Machine-learning estimates, not calculations

With ML-estimated r2SCAN+rVV10, we obtain for PdGe (011) [Pnma] on a FePt (101) [P4/mmm] substrate a work of separation of 2.51 J/m².

With ML-estimated r2SCAN+rVV10, we obtain for Fm-3m CrN(100) on P4mm BaTiO3(110) a work of separation of 1.34 J/m².